Neural-network predictions for possibly hypothetical materials

ML-r²SCAN+rVV10 run on amorphous As21Ga28Se51 (remark: a learned potential made the glass) finished: E_form = -0.39 eV per atom
ML-r²SCAN+rVV10 run on amorphous Ge8Sb19Se73 (remark: a learned potential made the glass) finished: E_form = -0.10 eV per atom
ML-r²SCAN+rVV10 run on glassy 87TiO₂·8.5La₂O₃·4.5Ta₂O₅ (remark: a learned potential made the glass) finished: E_form = -3.39 eV per atom
ML-r²SCAN+rVV10 run on amorphous Sn31Ga27Si27In15 oxide (remark: a learned potential made the glass) finished: E_form = -2.13 eV per atom
ML-r2SCAN run on amorphous P38Fe31B31 (remark: a learned potential made the glass) finished: E_form = -0.04 eV per atom
ML-r²SCAN+rVV10 run on amorphous Al0.48Ti0.28Si0.24OxNy (N/(N+O) = 0.5) (remark: a learned potential made the glass) finished: E_form = -2.21 eV per atom
ML-r²SCAN+rVV10 run on amorphous Hf0.91Nb0.05Ti0.04O2.025 (remark: a learned potential made the glass) finished: E_form = -3.67 eV per atom
ML-r²SCAN+rVV10 run on amorphous Si55Pt27Te18 oxide (remark: a learned potential made the glass) finished: E_form = -2.22 eV per atom
ML-r²SCAN+rVV10 run on amorphous H31N23Zr46 (2.366 g/cm3) (remark: a learned potential made the glass) finished: E_form = -1.06 eV per atom
ML-r²SCAN+rVV10 run on amorphous Sn0.64Zr0.36O2 (remark: a learned potential made the glass) finished: E_form = -2.42 eV per atom
ML-r²SCAN+rVV10 run on amorphous B0.42La0.36Ge0.22O1.61 (remark: a learned potential made the glass) finished: E_form = -2.86 eV per atom
ML-r2SCAN run on B20Mo77Ta3 glass (remark: a learned potential made the glass) finished: E_form = 0.12 eV per atom
ML-r²SCAN+rVV10 run on Al89Ta11 glass (2.344 g/cm3) (remark: a learned potential made the glass) finished: E_form = 0.17 eV per atom
ML-r²SCAN+rVV10 run on amorphous Ti0.72Te0.18Bi0.1O1.95 (remark: a learned potential made the glass) finished: E_form = -2.73 eV per atom
ML-r²SCAN+rVV10 run on amorphous Zr53Ti36La11 oxide (remark: a learned potential made the glass) finished: E_form = -3.57 eV per atom
ML-r²SCAN+rVV10 run on amorphous Ta0.73B0.27O2.23 (remark: a learned potential made the glass) finished: E_form = -2.89 eV per atom
ML-r²SCAN+rVV10 run on amorphous Si47In39W14 oxide (remark: a learned potential made the glass) finished: E_form = -2.41 eV per atom
ML-r²SCAN+rVV10 run on amorphous As48S52 (remark: a learned potential made the glass) finished: E_form = -0.04 eV per atom
ML-r2SCAN run on Co38Ni8Zr54 glass (remark: a learned potential made the glass) finished: E_form = -0.11 eV per atom
ML-r²SCAN+rVV10 run on amorphous Si0.37Pb0.34Ti0.29O1.66 (remark: a learned potential made the glass) finished: E_form = -2.67 eV per atom
ML-r²SCAN+rVV10 run on amorphous Y0.5Si0.38Zn0.12OxNy (N/(N+O) = 0.33) (remark: a learned potential made the glass) finished: E_form = -2.70 eV per atom
ML-r²SCAN+rVV10 run on amorphous Ge19Te43Se38 (remark: a learned potential made the glass) finished: E_form = -0.04 eV per atom
ML-r²SCAN+rVV10 run on amorphous Hf41As40Bi19 oxide (remark: a learned potential made the glass) finished: E_form = -2.45 eV per atom
ML-r²SCAN+rVV10 run on amorphous Ge0.74Si0.17Ga0.09O1.955 (remark: a learned potential made the glass) finished: E_form = -1.94 eV per atom
ML-r²SCAN+rVV10 run on amorphous La0.73Zr0.27OxNy (N/(N+O) = 0.39) (remark: a learned potential made the glass) finished: E_form = -2.81 eV per atom
ML-r²SCAN+rVV10 run on amorphous Ge45S36Si19 (remark: a learned potential made the glass) finished: E_form = -0.15 eV per atom
ML-r²SCAN+rVV10 run on amorphous Ga17Sb16Se51Te16 (remark: a learned potential made the glass) finished: E_form = -0.30 eV per atom
ML-r2SCAN run on amorphous Fe49Hf23B28 (remark: a learned potential made the glass) finished: E_form = -0.13 eV per atom
ML-r²SCAN+rVV10 run on Ga22Ge23Ta55 glass (remark: a learned potential made the glass) finished: E_form = -0.08 eV per atom
ML-r²SCAN+rVV10 run on amorphous Si0.63La0.37OxNy (N/(N+O) = 0.7) (remark: a learned potential made the glass) finished: E_form = -1.94 eV per atom
ML-r2SCAN run on B23Ir73Si4 glass (remark: a learned potential made the glass) finished: E_form = -0.09 eV per atom
ML-r²SCAN+rVV10 run on amorphous Nb0.52Ti0.4Ge0.08O2.26 (remark: a learned potential made the glass) finished: E_form = -2.93 eV per atom